Output of a DFT surrogate for materials that may not exist.

[ML-r2SCAN+rVV10] Ca₃ZrAg₂Se₂O₁₁ in C2/c, (001) slab: ionization potential = 5.24 eV
[ML-DFT (r2SCAN)] HgAl₂SiP₄ in I-42m, (102) slab: ionization potential = 5.74 eV
[ML-DFT (r2SCAN)] RbH2PO3S in Cm, (10-1) surface: ionization potential = 6.11 eV
[ML-DFT (r2SCAN)] K2Ca3USi3S12O9 in P-1, (10-4) surface: ionization potential = 5.21 eV
[ML-DFT (r2SCAN)] MgSn₃O₄ in Fm-3m, (111) slab: ionization potential = 4.59 eV
[ML-DFT (r2SCAN)] C₁₀H₁₀F₂S₂ in P-1, (122) slab: ionization potential = 5.43 eV
[ML-r2SCAN+rVV10] CsTmBr4 in C2/c, (33-1) surface (remark: 4f levels left out): ionization potential = 6.85 eV
[ML-DFT (r2SCAN)] La₃CoInS₇ in P6₃, (11-20) slab: ionization potential = 4.21 eV